| crystal | symmetry | system | method | remark | result |
|---|---|---|---|---|---|
| monoclinic PaCl5(110)/hexagonal Nd2O3(0001) stack | - | - | ML-r²SCAN+rVV10 with HSE06 band edges | 4f levels left out | VBO (PaCl5 − Nd2O3) -1.23 eV |
| amorphous Hf61La33Ti6 oxide | - | - | ML-DFT-r2SCAN | a learned potential made the glass | static relative permittivity εr 21.4 |
| Cu(001)/baddeleyite-structured ZrO2(−111) interface | - | - | ML-r²SCAN+rVV10 | this method failed a lab check | work of separation (WoS) 1.10 J/m² |
| Dy | P6_3/mmc | Bi at infinite dilution | ML-DFT-r2SCAN | - | impurity solution energy relative to its pure element -1.87 eV |